Estimates for ideal, clean interfaces

Compound; Theory; Remark; W_sep [J/m^2]
Pm-3m Rb3AuO(100) on I41/a BaWO4(001); ML-r2SCAN+rVV10; -; 0.6
I41/amd BaCu2O2(001) on P4/nmm NdOCl(001); ML-r2SCAN+rVV10; -; 0.6
R-3m Bi(01-15) on R-3m MgAl2Se4(0001); ML-r2SCAN+rVV10; this method failed a lab check: work of separation; 0.2
Ca(001) on ZrSiO4(101); ML-r2SCAN+rVV10; this method failed a lab check: a work of adhesion's change between two substrates; 1.7